Surrogate-model predictions

## Pb(100) (Fm$\bar{3}$m) covered by Nb$_3$B$_2$(100) (P4/mbm)
surrogate r²SCAN+rVV10 results
work of separation: 2.12 J/m²

## P4/nmm ZrS(001) on P63/mmc AlTi4N3(0001)
surrogate r²SCAN+rVV10 results
work of separation: 2.98 J/m²

## P42/ncm AuBr(001) on Amm2 BaTiO3(100)
surrogate r²SCAN+rVV10 results
work of separation: 0.47 J/m²

## BaAu$_2$O$_4$(110) (I4$_1$/a) covered by CsCl(110) (Pm$\bar{3}$m)
surrogate r²SCAN+rVV10 results
work of separation: 0.31 J/m²

## Fd-3m MgCu2(110) on P-31m Ta2N(10-10)
surrogate r²SCAN+rVV10 results
work of separation: 3.34 J/m²

## Tm(10$\bar{1}$0) (P6$_3$/mmc) covered by TaAs$_2$(20$\bar{1}$) (C2/m)
surrogate r²SCAN+rVV10 results
work of separation: 3.27 J/m²

## Co$_2$FeAl(111) (Fm$\bar{3}$m) covered by Ti$_2$GaN(0001) (P6$_3$/mmc)
surrogate r²SCAN+rVV10 results
work of separation: 4.98 J/m²

## HgF$_2$(110) (Fm$\bar{3}$m) covered by BaTiO$_3$(100) (P4mm)
surrogate r²SCAN+rVV10 results
work of separation: 1.47 J/m²

## HfTe$_3$(001) (P2$_1$/m) covered by MoN(10$\bar{1}$0) (P6$_3$mc)
surrogate r²SCAN+rVV10 results
work of separation: 1.2 J/m²

## ZrS(001) (P4/nmm) covered by LaSb(100) (Fm$\bar{3}$m)
surrogate r²SCAN+rVV10 results
work of separation: 0.62 J/m²

## Pnma FeB(210) on Cmcm ZrSi(010)
surrogate r²SCAN+rVV10 results
work of separation: 3 J/m²

## Sn(101) (I4$_1$/amd) covered by DyH$_2$(111) (Fm$\bar{3}$m)
surrogate r²SCAN+rVV10 results
work of separation: 1.34 J/m²

## Zr(0001) deposited on TiAl-terminated antiperovskite-type Ti$_3$AlC(111)
surrogate r²SCAN+rVV10 results
remark: this method has passed no lab check, and failed one on pairs that react
work of separation: 3.82 J/m²

## Ba$_2$ZnN$_2$(001) (I4/mmm) covered by PtSn(10$\bar{1}$1) (P6$_3$/mmc)
surrogate r²SCAN+rVV10 results
remark: this method failed a lab check: work of separation
work of separation: 1.71 J/m²

## Cmcm CaTi2O4(021) on Fm-3m Ir(111)
surrogate r²SCAN+rVV10 results
work of separation: 3.92 J/m²

## NaF(100) (Fm$\bar{3}$m) covered by Ga(001) (Cmce)
surrogate r²SCAN+rVV10 results
remark: this method failed a lab check: work of separation
work of separation: 0.31 J/m²

## I4/mmm Ba4As2O(101) on Pmc21 ScAlN2(100) [wurtzite (11-20)]
surrogate r²SCAN+rVV10 results
work of separation: 1.4 J/m²

## SnO$_2$(100) (P4$_2$/mnm) covered by BP(110) (F$\bar{4}$3m)
surrogate r²SCAN+rVV10 results
work of separation: 3.63 J/m²

## Im-3m Cs(110) on I4/mmm WSi2(110)
surrogate r²SCAN+rVV10 results
work of separation: 1.09 J/m²

## W$_2$B(211) (I4/mcm) covered by W$_5$Si$_3$(110) (I4/mcm)
surrogate r²SCAN+rVV10 results
work of separation: 5.22 J/m²

## Pb(001) deposited on HfO$_2$(110) (polar orthorhombic hafnia type)
surrogate r²SCAN+rVV10 results
remark: this method failed a lab check: a work of adhesion's change between two substrates
work of separation: 0.68 J/m²

## P42/nmc HfO2(100) on P63mc ZnO(11-20)
surrogate r²SCAN+rVV10 results
work of separation: 1.75 J/m²

## FeNi$_3$(110) (Pm$\bar{3}$m) covered by Cu$_2$SnTe$_3$(010) (Imm2)
surrogate r²SCAN+rVV10 results
work of separation: 2.34 J/m²

## Ba$_2$PCl(10$\bar{1}$4) (R$\bar{3}$m) covered by LaOBr(001) (P4/nmm)
surrogate r²SCAN+rVV10 results
work of separation: 0.34 J/m²

## BaB$_2$O$_4$(11$\bar{2}$0) (R3c) covered by FeNi(100) (P4/mmm)
surrogate r²SCAN+rVV10 results
remark: this method failed a lab check: work of separation
work of separation: 0.76 J/m²

## LaMg$_2$(100) (Fd$\bar{3}$m) covered by ErMg(100) (Pm$\bar{3}$m)
surrogate r²SCAN+rVV10 results
work of separation: 1.92 J/m²

## Al(111) deposited on HfO$_2$(100) (polar orthorhombic hafnia type)
surrogate r²SCAN+rVV10 results
remark: this method failed a lab check: a work of adhesion's change between two substrates
work of separation: 1.16 J/m²

## P42/mnm TaO2(100) on I4/mmm TiH2(112)
surrogate r²SCAN+rVV10 results
work of separation: 1.37 J/m²

## Cu$_2$CdGeTe$_4$(001) (I$\bar{4}$2m) covered by AcH$_2$(110) (Fm$\bar{3}$m)
surrogate r²SCAN+rVV10 results
remark: this method failed a lab check: work of separation
work of separation: 1.59 J/m²

## HfB$_2$(11$\bar{2}$0) (P6/mmm) covered by Sr(10$\bar{1}$0) (P6$_3$/mmc)
surrogate r²SCAN+rVV10 results
work of separation: 2.23 J/m²

## Pb(001) deposited on rhombohedral MoB2-type MoB$_2$(10$\bar{1}$4)
surrogate r²SCAN+rVV10 results
remark: this method has passed no lab check, and failed one on pairs that react
work of separation: 1.62 J/m²

## LaNi$_2$(100) (Fd$\bar{3}$m) covered by WSi$_2$(001) (I4/mmm)
surrogate r²SCAN+rVV10 results
work of separation: 3.68 J/m²